Surrogate-model predictions

| crystal | functional | remark | work of separation [J/m²] |
|---|---|---|---|
| I-42d MgSiAs2(101) on P42/mnm MgSb2O6(101) | estimated r2SCAN+rVV10 | - | 1.38 |
| rhodium(111)/LaMg3(111) interface | estimated r2SCAN+rVV10 | - | 3.9 |
| rhenium(0001) on a lithium chloride (110) substrate | estimated r2SCAN+rVV10 | this method failed a lab check: a work of adhesion's change between two substrates | 0.5 |
| aluminum(110)/CuRhO2(01-12) interface | estimated r2SCAN+rVV10 | this method failed a lab check: work of separation | 2.65 |
| Zr5Te4(110)/scandium monoselenide (100) interface | estimated r2SCAN+rVV10 | - | 0.86 |
| ZrRu(100)/MgAl2Se4(0001) interface | estimated r2SCAN+rVV10 | this method failed a lab check: work of separation | 1.48 |
| TbMg(110)/zinc metasilicate (100) interface | estimated r2SCAN+rVV10 | this method failed a lab check: work of separation | 2.38 |
| magnesium tungstate (110)/indium borate (10-14) interface | estimated r2SCAN+rVV10 | - | 1.58 |
| ThGe(100)/Ba2Nb5O9(001) interface | estimated r2SCAN+rVV10 | - | 2.02 |
| titanium monoboride (001)/niobium arsenide (001) interface | estimated r2SCAN+rVV10 | - | 4.17 |
| Pd3Sn(110)/PdGa(110) interface | estimated r2SCAN+rVV10 | - | 3.47 |
| ThRh3(100)/Li2AgSb(100) interface | estimated r2SCAN+rVV10 | this method failed a lab check: work of separation | 2.97 |
| lanthanum dihydride (110)/titanium monoselenide (10-10) interface | estimated r2SCAN+rVV10 | - | 0.99 |
| technetium(0001)/Ti2InN(10-10) interface | estimated r2SCAN+rVV10 | - | 2.55 |
| bismuth iridate (111)/magnesium chloride (0001) interface | estimated r2SCAN+rVV10 | this method failed a lab check: work of separation | 0.38 |
| TiW(111) [bcc (111)]/Co2MnAl(110) interface | estimated r2SCAN+rVV10 | - | 4.18 |
| BaAu2O4(112)/gallium phosphide (110) interface | estimated r2SCAN+rVV10 | - | 2.52 |
| RuAl2(001)/iridium trifluoride (01-12) interface | estimated r2SCAN+rVV10 | - | 1.9 |
| Pnma Nd2S3(101) on F-43m AlAs(110) | estimated r2SCAN+rVV10 | - | 0.64 |
| Cmcm BaPd(010) on P4/mmm CuAu(101) | estimated r2SCAN+rVV10 | - | 1.69 |
| Ag2BaSnS4(001)/hafnium oxide (001) (Pbca) interface | estimated r2SCAN+rVV10 | - | 0.81 |
| Ta3Al2C(110)/Pd2Ge(10-10) interface | estimated r2SCAN+rVV10 | - | 4.17 |
| tantalum carbide (100)/Ni3Sn4(001) interface | estimated r2SCAN+rVV10 | - | 1.8 |
| Hf5Te4(100)/copper(111) interface | estimated r2SCAN+rVV10 | - | 1.1 |